Estimated by a model fitted to DFT

zinc-blende GaP, migration of the F interstitial, q=+1
functional: ML-predicted DFT-r2SCAN
migration barrier: 1.45 eV

β-Ga2O3 (C2/m), Cl on O's site next to Y on Ga's site
functional: ML-predicted DFT-HSE06
binding energy (positive if they attract) (Cl_O(+1) + Y_Ga(0) → Cl_O–Y_Ga(+1)): -0.15 eV

rutile (TiO₂), nearest-neighbor Ga(Ti)–N(O) pair
functional: ML-DFT-HSE06
binding energy (positive if they attract) (between neutral defects): 1.42 eV

quartz (SiO₂) (P3₂21, No. 154), nearest-neighbor Re(Si)–Beᵢ pair
functional: ML-estimated DFT-HSE06
binding energy (positive if they attract) (Re_Si(+2) + Be_i(+2) → Re_Si–Be_i(+4)): -2.51 eV

corundum (Al₂O₃), nearest-neighbor Ca(Al)–P(O) pair
functional: ML-estimated DFT-HSE06
binding energy (positive if they attract) (Fermi level at the conduction band's bottom): -0.5 eV

monoclinic ZrO₂ (P2₁/c, No. 14), nearest-neighbor K(Zr)–V(O) pair
functional: ML-estimated DFT-HSE06
binding energy (positive if they attract) (between neutral defects): 6.93 eV

hexagonal GaN, nearest-neighbor Mg(Ga)–Ta(Ga) pair
functional: surrogate DFT-HSE06
binding energy (positive if they attract) (Mg_Ga(-1) + Ta_Ga(+2) → Mg_Ga–Ta_Ga(+1)): 1.04 eV

monoclinic HfO₂, nearest-neighbor N(O)–P(O) pair
functional: surrogate DFT-HSE06
binding energy (positive if they attract) (N_O(+1) + P_O(+5) → N_O–P_O(+6)): 2.65 eV